These calculated values have been blurred a little, so none is exact

Crystal, Space group, System, Method, Remark, Result
zinc-blende SiC, -, B_Si-B_Si pair, approximate HSE06, -, E_B (neutral) 0.59 eV
quartz-type GeO2, -, single Y atom replacing Ge adjacent to substitutional Al on the Ge site, approximate HSE06, Al_Ge–Y_Ge can rearrange into a lower defect; Y_Ge can rearrange into a lower defect, reaction energy gain for Al_Ge(-1) + Y_Ge(0) → Al_Ge–Y_Ge(-1) 0.59 eV
wurtzite ZnO, -, 1NN complex of S on the O sublattice with Li at a site normally held by Zn, approximate HSE06, Li_Zn probably holds its hole too weakly here, binding energy with the Fermi level at the conduction band's bottom -0.15 eV
m-HfO2, -, O monovacancy and one Sc atom in place of a host Hf atom side by side, approximate HSE06, -, energy released by the reaction Sc_Hf(-1) + v_O(0) → Sc_Hf–v_O(-1) 0.19 eV
zinc-blende InP, -, C at a site normally held by P next to Si on the In sublattice, approximate HSE06, -, binding energy (positive if they attract) (between neutral defects) 1.61 eV
beta-Si3N4, P63/m, Al on Si's site next to C on N's site, approximate HSE06, -, binding energy for Al_Si(-1) + C_N(-1) → Al_Si–C_N(-2) -1.38 eV
HfZrO4, Pc, "Si_Hf-Sr_Hf complex, an ordered alloy", approximate HSE06, the host may rearrange around Si_Hf–Sr_Hf(0), binding energy (positive if they attract) (between neutral defects) 1.66 eV
germanium, -, V_Ge vacancy paired with a H_i interstitial, approximate HSE06, -, binding energy of the neutral pair 2.15 eV
wurtzite BeO, P63mc, first-neighbour pair formed by the Li_Be substitutional defect and the H interstitial, approximate HSE06, -, energy gain upon Li_Be(0) + H_i(+1) → Li_Be–H_i(+1) 0.42 eV
tetragonal SrTiO3, I4/mcm, strontium vacancy beside a Mg_Ti substitution, approximate HSE06, "sensitive to the host's soft mode; the perfect host can distort, which the reference lacks; Mg_Ti–v_Sr(-4) may not be converged", binding energy (positive if they attract) (Fermi level at mid-gap) 0.3 eV
wurtzite GaN, P63mc, B_Ga substitution next to a C_N substitution, approximate HSE06, -, binding energy for B_Ga(0) + C_N(-1) → B_Ga–C_N(-1) -0.07 eV
monoclinic ZrO2, -, Cl occupying one O site next to one Y atom in place of a host Zr atom, approximate HSE06, -, binding energy (positive if they attract) (between neutral defects) 5.07 eV
ZrSiO4, I41/amd, N on O's site next to P on Si's site, approximate HSE06, -, association energy for N_O(+1) + P_Si(+1) → N_O–P_Si(+2) -0.39 eV
α-Al2O3, -, nearest-neighbour configuration of interstitial O and the O_i defect, approximate HSE06, O_i–O_i(-4) may not be converged, complex binding energy with E_F at the conduction band's bottom 0.22 eV
hexagonal La2O3, P-3m1, Ge_La-O_i complex, approximate HSE06, the host may rearrange around Ge_La–O_i(-3), binding energy of the pair in charge state -3 0.49 eV
c-Si, -, complex of tellurium substituting for silicon and an oxygen atom at an interstitial site, approximate HSE06, -, binding energy with pair and constituents neutral 0.23 eV